# Predictions of a model fitted to DFT for real and hypothetical materials (not calculations)

ML-r²SCAN+rVV10 run on 1L-GeS/CoSi2(111) finished: ideal work of separation (unrelaxed) = 1.2 J/m^2